# Surrogate-model predictions for real and hypothetical materials

Within ML-r2SCAN meta-GGA, F5InKLi (C2/c) is found to have a predicted band gap of 5.97 eV.

KTlUS4 (I4mm) was studied in ML-r2SCAN meta-GGA, where its predicted band gap equals 0.88 eV.